Approximate values: calculated results with some random noise added.

For the Y_Al–Y_Al complex in α-Al2O3 (#167), we find the approximate r²SCAN (0/1−) thermodynamic transition level above the valence band edge to be 7.2 eV.
In the approximate PBE0 description of the N_O–N_O complex in sinoite (Si2N2O), the (1+/0) thermodynamic transition level above the valence band edge is about 2.18 eV.
For the O_C–P_Si complex in 4H-SiC, we find the approximate r²SCAN (2+/1+) thermodynamic transition level above the valence band edge to be about 1.2 eV.
The predicted (1+/1−) thermodynamic transition level above the valence band edge for the Ge_Al–La_Al complex in corundum (Al2O3), using approximate PBE0, is 5.79 eV.
The (0/1−) thermodynamic transition level above the valence band edge obtained with approximate PBE0 for the V_Hf–H_i complex in baddeleyite-type HfO2 (remark: the host may rearrange around v_Hf–H_i(0)) is 2.04 eV.
Checked the approximate r²SCAN (4+/2+) thermodynamic transition level above the valence band edge for C on O's site next to Ti on Zr's site in monoclinic ZrO2 (P21/c) and got 1.79 eV.
We report the approximate HSE06 (2−/3−) thermodynamic transition level above the valence band edge for the As_Ge–V_Ge complex in rutile GeO2 (#136) (remark: As_Ge–v_Ge can rearrange into a lower defect) as 1.57 eV.
For F on O's site next to Ge on Al's site in α-Al2O3 (R-3c) (remark: some electrons of F_O–Ge_Al(-3) may be the host's own; some electrons of F_O–Ge_Al(-4) may be the host's own), we find the approximate r²SCAN (3−/4−) thermodynamic transition level above the valence band edge to be about 6.52 eV.
When the Hf_Y–V_Y complex in cubic Y2O3 (#206) (remark: the host may rearrange around Hf_Y–v_Y(+1)) is treated with approximate r²SCAN, the (1+/2−) thermodynamic transition level above the valence band edge is 0.7 eV.
For Au on Si's site next to interstitial Fe in diamond cubic Si (Fd-3m) (remark: at or just beyond a band edge in HSE06), we find the approximate r²SCAN (1−/2−) thermodynamic transition level above the valence band edge to be 1.21 eV.
Going by approximate HSE06, the (2+/0) thermodynamic transition level above the valence band edge for the F_O–Y_Sn complex in α-SnO (remark: F_O–Y_Sn(+2) has rearranged away from the named sites; F_O–Y_Sn(0) has rearranged away from the named sites) should be -0.01 eV.
The approximate HSE06 prediction for the (1+/1−) thermodynamic transition level above the valence band edge of the Ga_Mg defect in rock-salt MgO is about 5.31 eV.
As for Sc on Hf's site in HfO2 (Pca21), the (0/1−) thermodynamic transition level above the valence band edge with approximate PBE0 comes out at 1.1 eV.
The approximate r²SCAN (0/2−) thermodynamic transition level above the valence band edge for the Li_Zn–V_Zn complex in InGaZnO4 (#10, ordered alloy) (remark: the host may rearrange around Li_Zn–v_Zn(0)) is 0.20 eV.
The table lists the approximate r²SCAN (1+/0) thermodynamic transition level above the valence band edge for the N_O–Cu_i complex in monoclinic HfO2 (#14) as 1.1 eV.
The approximate PBE0 result for the (1−/3−) thermodynamic transition level above the valence band edge of O on N's site next to interstitial O in beta-Si3N4 (P63/m) is about 5.5 eV.
